Estimates, from a fitted model

Columns: ML-estimated ionization energy [electronvolts]; ML-estimated bulk modulus [GPa]; ML-estimated formation enthalpy [eV/atom]; ML-estimated volume per atom [Å³]; ML-estimated Debye temperature [kelvin]
Cu1.59Li0.41GeO3 | 5.77, 96, -1.43, 11.8, 380
Rb3P2I9 | 5.63, 11.7, -0.81, 42, 114
KNi2I5 | 5.78, 15.1, -0.61, 33, 119
ZnGeI6 | 6.69, 12.5, -0.45, 40, 120
CaBaSeF | 3.94, 50.0, -2.88, 25, 256
SrHfSeF | 3.64, 80, -2.40, 20, 271
ZrPO3 | 6.74, 76, -3.04, 13.9, 424
Cu1.7Li0.3SnS3 | 5.46, 61, -0.53, 20, 282
Zn1.76Sn0.24N2 | 5.58, 152, -0.08, 11.6, 479
CsCa0.97Tm0.03Br0.75Cl2.25 | 7.33, 22.5, -2.58, 33, 194
In0.94Ga0.06Sb | 4.84, 47.4, -0.15, 34, 208
Cu3BiSe3 | 5.02, 39.0, -0.25, 21, 169
FeAg3BiS4 | 5.33, 45.5, -0.30, 21, 170
Mn2Rb12Sm2Te11 | 4.00, 17.4, -1.22, 42, 130
Ag0.9Na0.1Br | 6.74, 32.1, -0.60, 25, 139
ZnAg2C4O4P4 | 6.42, 20.4, -0.46, 18.1, 229
Cs3In2Br9 | 6.99, 11.8, -1.57, 36, 118
SnBr1.95Be0.05 (space group Pnma) | 6.37, 18.4, -0.86, 31, 127
Cd1.6Sn0.4O2 | 5.51, 120, -1.34, 13.9, 318
ZrS0.34Se1.66 | 6.34, 36.9, -1.56, 25, 225
Mn2C11N16 | 7.06, 29.8, 0.21, 15.4, 299
PtF2 | 6.53, 106, -1.22, 13.6, 224
Sn3As4 | 5.13, 48.1, -0.10, 25, 237
BaZn9Cd2As8 | 4.68, 59, -0.37, 21, 260
Rb3LaAs2S8 | 5.50, 18.4, -1.10, 29, 181
Cs2AgBiBr3.14I2.86 | 6.17, 21.2, -1.12, 39, 125
CaPdO3 | 6.50, 157, -1.70, 11.2, 491